Neural-network predictions for materials that may not exist (not first-principles results):

When a Mg-on-La substitution in hexagonal Cl3 La1 [P6₃/m] is calculated with ML-r2SCAN+rVV10 with HSE06 band edges (remark: further charges may be stable), the acceptor ionization energy (0/-) is 1.7 eV.

We ran ML-r2SCAN meta-GGA on orthorhombic In1 Ru2 Y2 [Immm] and found that its plasma frequency ω_p is 3.6 eV.